Estimates for ideal, clean interfaces

Crystal; Theory; Remark; Interfacial work of separation [J/m²]
tetragonal Nb5Se4 (110)/cubic rubidium bromide (100) junction; ML-estimated r²SCAN+rVV10; this method failed a lab check: work of separation; 0.34
hexagonal titanium diboride (0001)/rhombohedral calcium cyanamide (01-12) junction; ML-estimated r²SCAN+rVV10; this method failed a lab check: work of separation; 1.78
calcium (111)/zinc oxide (10−10) (wurtzite structure); ML-estimated r²SCAN+rVV10; this method failed a lab check: a work of adhesion's change between two substrates; 1.77
silica (110) [I-42d]/hexagonal cadmium sulfide (11-20) junction; ML-estimated r²SCAN+rVV10; -; 0.94